# Approximate values from a learned model for materials that may not exist (not first-principles results)

Calculations on MgFe4O5 [Pmmm] with ML-r2SCAN+U shifted to the HSE06 gap yield an onset of direct absorption at 10 per μm of 3.94 eV.